Estimated by a model fitted to DFT

film of NiSb2(010) on MoSe2(0001) | ML-predicted r²SCAN+rVV10 (remark: this method failed a lab check: work of separation) | interfacial work of separation 0.32 J m-2
film of Ta3B2(100) on TaC(100) | ML-predicted r²SCAN+rVV10 | interfacial work of separation 4.35 J m-2
film of hexagonal Co(10-10) on Ag(111) | ML-predicted r²SCAN+rVV10 | interfacial work of separation 2.77 J m-2
Ba(110) bonded to La-ended La2SiO5(010) | ML-predicted r²SCAN+rVV10 (remark: this method failed a lab check: a work of adhesion's change between two substrates) | interfacial work of separation 0.78 J m-2
Sb(0001) bonded to BeO(10−10) | ML-predicted r²SCAN+rVV10 (remark: this method failed a lab check: a work of adhesion's change between two substrates) | interfacial work of separation 0.28 J m-2
Cu(001) on SnO2(100) (rutile structure) | ML-predicted r²SCAN+rVV10 (remark: this method failed a lab check: a work of adhesion's change between two substrates) | interfacial work of separation 1.41 J m-2
Ce(001) bonded to BeO(11−20) | ML-predicted r²SCAN+rVV10 (remark: this method failed a lab check: a work of adhesion's change between two substrates) | interfacial work of separation 1.27 J m-2
film of InGaAs2(100) [zincblende (110)] on Cu2SiS3(010) | ML-predicted r²SCAN+rVV10 | interfacial work of separation 0.48 J m-2
film of ThRh3(110) on W5Si3(110) | ML-predicted r²SCAN+rVV10 | interfacial work of separation 5.06 J m-2
Pm-3m YAg(110) on R32 Ni3S2(10-11) | ML-predicted r²SCAN+rVV10 | interfacial work of separation 2.46 J m-2
P-6m2 MoP(10-10) on P21/c TaON(100) | ML-predicted r²SCAN+rVV10 (remark: this method failed a lab check: work of separation) | interfacial work of separation 1.22 J m-2
film of BaNb7O9(001) on Co2FeAl(111) | ML-predicted r²SCAN+rVV10 | interfacial work of separation 2.09 J m-2
film of HfRu(110) on CoAl(100) | ML-predicted r²SCAN+rVV10 | interfacial work of separation 5.19 J m-2
film of Pt2Si(100) on Ba2PCl(0001) | ML-predicted r²SCAN+rVV10 (remark: this method failed a lab check: work of separation) | interfacial work of separation 0.65 J m-2
P-3m1 CaMg2N2(10-11) on I-42d CuGaSe2(101) | ML-predicted r²SCAN+rVV10 | interfacial work of separation 0.92 J m-2
film of fcc Co(111) on hexagonal ZnS(0001)B | ML-predicted r²SCAN+rVV10 (remark: this method failed a lab check: work of separation) | interfacial work of separation 2.09 J m-2